Compound, Space group, Method, Result
C8H6INS2, P21, ML-r2SCAN+rVV10, electron mass parallel to the c-axis 4.6 m_0
Al2ScRh7P3, I-4m2, ML-DFT-r2SCAN, interband ε_2 averaged over 800–2500 nm 32.2
Cs2KCe6N9, No. 115, ML-r2SCANh, estimated band gap in the presence of spin-orbit coupling 1.89 eV
BiVZrO6, No. 35, ML-DFT-r2SCAN, longitudinal wave velocity 5.54 km/s
Be7Sb10O18Cl8, No. 2, ML-DFT-HSE06, estimated smallest valence-to-conduction band separation at the same k-point 4.27 eV
Rb4Ru2OBr10, No. 61, ML-r2SCAN+rVV10, m_h* along c 6.9 m_0
RbF, Pm-3m, ML-r2SCAN shifted to the HSE06 gap, optical absorption edge at 1 μm⁻¹ (direct transitions only) 8.50 eV
AlCrSe3, C2/m, ML-r2SCAN+rVV10 shifted to the HSE06 gap, birefringence Δn at long wavelengths 0.225